Estimates for ideal, clean interfaces

AlB2-type YSi2(11-20) grown on Ti2Se(010); surrogate r²SCAN+rVV10; work of interfacial separation 2.17 J m-2
Pt5Se4(001) grown on SrPd2(111); surrogate r²SCAN+rVV10; work of interfacial separation 1.8 J m-2